{"formula": "InGa3Se4 (indium gallium selenide)", "sg": "P63mc", "xc": "ML-r2SCAN+rVV10", "predicted VBM–CBM gap [eV]": 1.22}
{"formula": "TiCr2 intermetallic", "sg": "Fddd", "xc": "ML-r2SCAN, quasi-harmonic to first order", "α_V/3 at 300 K (r2SCAN) [ppm/°C]": 8.4}
{"formula": "cubic C(110)/tetragonal BaO2(001)", "xc": "ML-r2SCAN+rVV10 with HSE06 band edges", "valence band step from BaO2 to C [eV]": -0.74}
{"formula": "Au3Pd intermetallic", "sg": "P63/mmc", "xc": "ML-r2SCAN, from the Fermi surface", "mean plasma frequency [eV]": 6.85}
{"formula": "KCuGeS3(010) surface", "sg": "C2/c", "case": "from the bulk band edges", "xc": "ML-HSE", "ionization energy [eV]": 5.02}
{"formula": "YNi4Rh8 intermetallic", "sg": "I4/mmm", "xc": "ML-r²SCAN", "Drude plasma energy ħΩ_p [eV]": 3.76}
{"formula": "TmCuSe2 (thulium copper selenide)", "sg": "P3m1", "xc": "ML-r2SCANh", "static ε_r": 13.8}
{"formula": "Pa-3 PdAs2(100) on Fm-3m ZrB12(100), fit 4", "xc": "ML-r2SCAN+rVV10", "remark": "this method failed a lab check", "ideal work of separation [J m-2]": 2.11}
{"formula": "Fe4IrAl5 intermetallic", "sg": "P4/mmm", "case": "(101) surface plane", "xc": "an ML model of the study of adsorption in HSE06+D4 (starting from r2SCAN's structures)", "H adsorption energy (HSE06+D4) [eV]": -0.89}
{"formula": "Al2Ge (aluminum germanide)", "sg": "I4/mcm", "xc": "ML-GGA-PBEsol", "elastic shear modulus [GPa]": 18.2}
{"formula": "Fe2(CO3)3", "sg": "R3", "case": "neutral O vacancy, O-rich", "xc": "ML-r²SCAN", "E_f [eV]": 3.49}
{"formula": "monoclinic TiS3(10-1)/tetragonal AlGaAs2(112) [zincblende (110)], fit 3", "xc": "ML-r2SCAN+rVV10 with HSE06 band edges", "valence band step from AlGaAs2 to TiS3 [eV]": -0.06}